| Formula | Symmetry | System | Functional | Remark | Result |
|---|---|---|---|---|---|
| BaCa2P2O8 | R-3 | - | ML-HSE06 | - | static k value 13.2 |
| Sc4RhIn12 | Im-3m | - | ML-r2SCAN | - | bulk modulus K 73 GPa |
| Sr2RbAsI2 | R-3 | - | ML-r2SCAN | - | r2SCAN-BTE orientationally averaged lattice thermal conductivity at room temperature in the isotopically pure limit 0.80 W/(m·K) |
| P213 FeSi(110) on Pnma MgB4(101) | - | - | ML-r²SCAN+rVV10 with HSE06 band edges | - | VBM of FeSi relative to MgB4 -0.80 eV |
| amorphous Ge0.5Se0.32Sb0.18 | - | - | ML-r²SCAN+rVV10 | a learned potential made the glass | Young's modulus 40.1 GPa |
| amorphous Ti49Si37Sn14 oxide | - | - | ML-r²SCAN+rVV10 | a learned potential made the glass | density ρ 3.49 g/cm3 |
| In0.125Al0.25Ga0.625P/In0.25Al0.25Ga0.5As0.3125P0.6875 on GaAs(001) | - | - | ML-HSE06 with spin–orbit coupling | this method failed a lab check | VBM of In0.125Al0.25Ga0.625P relative to In0.25Al0.25Ga0.5As0.3125P0.6875 -0.06 eV |
| AlAs0.8125Sb0.1875/In0.75Al0.25As0.125P0.875 heterostructure, (110) orientation, at the in-plane lattice constant of GaAs | - | - | ML-HSE06 with spin–orbit coupling | this method failed a lab check | VBM of AlAs0.8125Sb0.1875 relative to In0.75Al0.25As0.125P0.875 0.23 eV |
| monolayer Bi2Te3 supported on Au(111) | - | - | ML-r²SCAN+rVV10 | - | energy per unit area to separate the interface into unrelaxed slabs 0.75 J/m^2 |
| Ni2CoZrP (110) | F-43m | - | ML-r²SCAN+rVV10 | - | surface energy per unit area 2.09 J/m^2 |
| CuSnNTe | C2/m | (001) surface | an ML model of the study of adsorption in HSE06 (starting from r²SCAN's structures) | - | HSE06 ΔE_ads(O) 1.79 eV |
| amorphous bismuth yttrium oxide (Y/(Bi+Y) = 0.05) | - | - | ML-r²SCAN+rVV10 | a learned potential made the glass | density ρ 8.19 g/cm3 |
| La4Ta3W4Re3N16 | Amm2 | (210) surface | ML-PBEsol | - | surface energy per unit area 2.22 J/m^2 |
| GaAs/C0.46875Ge0.53125 heterostructure, (001) orientation, at the in-plane lattice constant of InP | - | - | ML-HSE06 with spin–orbit coupling | this method failed a lab check | CBM of C0.46875Ge0.53125 relative to GaAs 0.13 eV |
| CuMg2YSe4 | I-42m | Er on Cu's site | ML-HSE06 | further charges may be stable; 4f levels left out | (1+/0) thermodynamic transition level above the valence band edge 2.26 eV |
| In0.75Ga0.25P/Si0.71875Ge0.28125 heterostructure, (001) orientation, at the in-plane lattice constant of Si0.25Ge0.75 | - | - | ML-HSE06 with spin–orbit coupling | this method failed a lab check | CBM of Si0.71875Ge0.28125 relative to In0.75Ga0.25P -0.34 eV |
| Sr3GeO(010)/Cs2SnCl6(100) junction | - | - | ML-r²SCAN+rVV10 with HSE06 band edges | - | VBM of Sr3GeO relative to Cs2SnCl6 3.73 eV |
| C26H36N2O2 | P-1 | interstitial H, in the growth that favours it most | ML-r²SCAN with HSE06 band edges | further charges may be stable | energy of defect formation with the Fermi level at the gap centre 1.33 eV |
| Os5Ta4Li (001) | C2/m | - | ML-r2SCAN | - | surface energy per unit area 2.91 J/m^2 |
| SnInHf4N2 (10-10) | P-6m2 | - | ML-PBEsol | - | surface energy per unit area 1.58 J/m^2 |
| type-II clathrate Na2CsGe17 (100) | - | - | ML-r2SCAN | - | vacuum work function 3.76 eV |
| Al8Ag4Co (101) | I4/mmm | - | ML-r2SCAN | - | surface energy per unit area 1.08 J/m^2 |
| BiSr3C | Pm-3m | Sr vacancy migration, ion charge: 2, path: the easiest | ML-HSE06 on a learned potential's paths | - | migration energy barrier 0.61 eV |
| Nd2BC | C2/m | - | ML-r²SCAN+rVV10 | - | formation energy -0.38 eV per atom |